* Pnma Ca2Si(011) on Pnma P2O5(100): ML-r2SCAN+rVV10 (remark: this method failed a lab check) separation work 0.84 J/m²
* Fm-3m RbI(100) on Pm-3m SrMnO3(100): ML-r2SCAN+rVV10 (remark: this method failed a lab check) separation work 0.53 J/m²
* cubic LaPb3 (110)/rock-salt thorium monophosphide (100) interface: ML-r2SCAN+rVV10 (remark: this method failed a lab check) separation work 1.20 J/m²
* Cmcm ZrSi2(010) on F-43m GaSb(100), fit 2: ML-r2SCAN+rVV10 (remark: this method failed a lab check) separation work 2.02 J/m²
* monoclinic Pd7Se2 (10-1)/titanium dioxide (110) (P4_2/mnm) interface: ML-r2SCAN+rVV10 (remark: this method failed a lab check) separation work 0.80 J/m²
* hexagonal Ba4Ta2O9 (0001)/MAX-phase Ti2AlN (0001) interface: ML-r2SCAN+rVV10 (remark: this method failed a lab check) separation work 0.33 J/m²
* hexagonal niobium nitride (10-10)/monoclinic zirconium triselenide (001) interface: ML-r2SCAN+rVV10 (remark: this method failed a lab check) separation work 0.33 J/m²
* orthorhombic zirconium digermanide (001)/ferroelectric orthorhombic zirconia (100) interface: ML-r2SCAN+rVV10 (remark: this method failed a lab check) separation work 1.30 J/m²
* Pnma CaTiO3(010) on Pm-3m LaAlO3(100): ML-r2SCAN+rVV10 (remark: this method failed a lab check) separation work 3.21 J/m²
* tetragonal copper aluminum diselenide (110)/titanium disilicide (001) (Fddd) interface: ML-r2SCAN+rVV10 (remark: this method failed a lab check) separation work 1.33 J/m²
* cubic CoGa (110)/β-Ag2MoO4 (111) interface: ML-r2SCAN+rVV10 (remark: this method failed a lab check) separation work 1.47 J/m²
* R-3m CdCN2(11-20) on C2/m As2Te3(001): ML-r2SCAN+rVV10 (remark: this method failed a lab check) separation work 0.41 J/m²
* β-Ta2N (10-10)/hexagonal molybdenum diselenide (0001) interface, fit 2: ML-r2SCAN+rVV10 (remark: this method failed a lab check) separation work 1.34 J/m²
* fcc palladium (111)/bcc niobium (110) interface, fit 3: ML-r2SCAN+rVV10 (remark: this method failed a lab check) separation work 5.17 J/m²
* hexagonal thallium indium disulfide (0001)/monoclinic PbTi3O7 (100) interface: ML-r2SCAN+rVV10 (remark: this method failed a lab check) separation work 0.39 J/m²
* tetragonal titanium trialuminide (112)/eulytite-type bismuth germanate (100) interface: ML-r2SCAN+rVV10 (remark: this method failed a lab check) separation work 2.17 J/m²